Estimates, from a fitted model

Re: ML-estimated elastic constant C33 of Hf₀.₀₀₁₉Mg₀.₀₆₃Zr₀.₀₆₁₁Al₀.₈₇₄N
It's 330 GPa.